Within ML-r2SCAN+rVV10, SrRb<sub>18</sub>H<sub>3</sub>Br<sub>14</sub>Cl<sub>3</sub> (space group No. 1) is found to have a hole effective mass m<sub>h</sub>* of 26.6 m0.
SiO<sub>2</sub>/HfO<sub>2</sub> (amorphous, oxide dipole layer with Lu/Bi = 75/25) was studied in ML-r2SCAN (remark: a learned potential made the glass; this method failed a lab check; the HfO2 is largely crystalline), where its threshold voltage shift equals -0.414 V.
The (101) surface of SrMnMoAs3 (space group P-1) was studied in ML-r2SCAN+rVV10, where its surface energy γ equals 0.90 J m-2.
the interface of In<sub>0.625</sub>Ga<sub>0.375</sub>As with In<sub>0.875</sub>Al<sub>0.125</sub>As<sub>0.625</sub>P<sub>0.375</sub> on a (001) GaSb substrate was studied in ML-HSE06 with spin–orbit coupling (remark: this method failed a lab check), where its valence band offset ΔE<sub>v</sub> (positive if lower in In<sub>0.875</sub>Al<sub>0.125</sub>As<sub>0.625</sub>P<sub>0.375</sub>) equals 0.22 eV.
Within ML-r2SCAN, Zn<sub>3</sub>PdSr<sub>2</sub>Ge<sub>4</sub> (space group No. 115) is found to have a bulk modulus K of 71 GPa.
Within ML-HSE06, LuTi<sub>3</sub>O<sub>8</sub> (space group No. 10) is found to have a predicted E<sub>g</sub> of 1.18 eV.
Vacancy-mediated Nb self-diffusion in NbTi<sub>2</sub>O<sub>5</sub> (space group No. 31) (ion charge: 3, path: the easiest) was studied in ML-r2SCAN+U on a learned potential's paths, where its migration energy barrier equals 2.22 eV.
Within ML-r2SCAN+rVV10, C<sub>10</sub>H<sub>24</sub>Cl<sub>2</sub>GeP<sub>2</sub> (space group No. 15) is found to have a predicted E<sub>g</sub> of 4.10 eV.
Within ML-r2SCAN+rVV10, C2221 Y3TaO7(100) on P42/mnm FeF2(101) (remark: this method failed a lab check) is found to have a work of separation of 1.36 J m-2.
a film of cubic MgSe(100) on cuprite Cu<sub>2</sub>O(111) was studied in ML-r2SCAN+rVV10 (remark: this method failed a lab check), where its work of separation equals 1.13 J m-2.
Within ML-r2SCAN, Pd<sub>2</sub>CoAl<sub>9</sub>Sr<sub>2</sub>Ba (space group No. 191) is found to have an E<sub>f</sub> of -0.47 eV per atom.
PdMoRe<sub>2</sub>Nb<sub>2</sub>Gd (space group No. 99) was studied in ML-r2SCAN, where its room-temperature resistivity equals 29.4 μΩ·cm.
NiZn<sub>4</sub>O<sub>5</sub> (space group No. 5) was studied in ML-r2SCAN+U, where its electron effective mass m* equals 0.247 m0.
NdSeF (space group No. 194) was studied in ML-r2SCAN (remark: without LO-TO splitting), where its highest optical phonon frequency at Γ equals 336 cm⁻¹.
Within ML-r2SCAN, Zn<sub>2</sub>Ba(20-1) (space group No. 15) is found to have a surface energy γ of 0.46 J m-2.
Fe incorporated on the Zn sublattice (Fe<sub>Zn</sub>) in Zn<sub>2</sub>V<sub>2</sub>O<sub>7</sub> (zinc pyrovanadate) (space group No. 15) was studied in ML-DD-RSH-CAM (remark: further charges may be stable), where its (0/-1) level relative to the valence band maximum equals 5.02 eV.
Au<sub>4</sub>Cu<sub>5</sub>Ta(113) (space group No. 123) was studied in ML-r2SCAN, where its work function Φ equals 4.82 eV.
Zr<sub>12</sub>CoCd<sub>2</sub>Ca<sub>9</sub>O<sub>36</sub> (space group No. 1) was studied in ML-r2SCAN, where its hole effective mass m<sub>h</sub>* equals 23.4 m0.
Within ML-r2SCAN, quasi-harmonic to first order, YO<sub>2</sub> (space group No. 2) is found to have a r2SCAN-calculated average linear thermal expansivity at room temperature of 7.1 ppm/°C.
Within ML-r2SCAN, CuLa<sub>2</sub>Te<sub>4</sub> (space group No. 4) is found to have a predicted E<sub>g</sub> of 0.00 eV.
Within ML-HSE06, PdGa<sub>7</sub>Cd<sub>14</sub>Rb<sub>3</sub>F<sub>54</sub> (space group No. 155) is found to have a predicted E<sub>g</sub> of 3.86 eV.
The (100) surface plane of monoclinic HoIrO4 (holmium iridium oxide) (space group P2_1/c, #14) was studied in ML-RPBE, where its energy of adsorption of OOH (GGA-RPBE) equals 3.86 eV.
Within ML-HSE06, MgSrO<sub>2</sub> (space group No. 152) is found to have a predicted E<sub>g</sub> of 4.83 eV.
Within ML-r2SCAN, a neutral Pd vacancy in Pd3AgBi (space group Cm) (Pd-rich) is found to have a ΔE<sub>f</sub> of 0.42 eV.
Within ML-HSE06, AgYBaSeS<sub>2</sub> (space group No. 63) is found to have an ε<sub>inf</sub> of 5.72.
F incorporated on the O sublattice (F<sub>O</sub>) in Ba<sub>2</sub>MgB<sub>2</sub>O<sub>6</sub> (space group No. 166) (at the defect's most favorable μ limit) was studied in ML-r2SCAN with HSE06 band edges (remark: further charges may be stable), where its ΔH<sub>f</sub> (E<sub>F</sub> = E<sub>VBM</sub> + E<sub>g</sub>/2) equals 1.37 eV.
Within an ML model of the study of adsorption in HSE06 (starting from r2SCAN's structures), the (103) surface of BaSi2As2 (space group I4/mmm) is found to have a S adsorption energy (HSE06) of -1.09 eV.
PbV4Se8 (space group C2/m) was studied in ML-LDA, where its bulk modulus K equals 54 GPa.
Mn<sub>2</sub>SiSc(001) (space group No. 123) was studied in ML-r2SCAN, where its adsorption energy E<sub>ads</sub> of O at the r2SCAN level equals -2.39 eV.
Dilute-limit Ga incorporation in Mg (magnesium) (space group No. 139) was studied in ML-r2SCAN, where its enthalpy of solution from the pure element equals -0.26 eV.
Within ML-r2SCAN+rVV10, tantalum boron hafnium oxide glass (B/(Ta+B+Hf) = 0.14, Hf/(Ta+B+Hf) = 0.06) (remark: a learned potential made the glass) is found to have a Young's modulus (Y) of 88 GPa.
Ta<sub>3</sub>K<sub>2</sub>AsO<sub>11</sub> (space group No. 3) was studied in ML-r2SCANh, where its predicted E<sub>g</sub> equals 4.12 eV.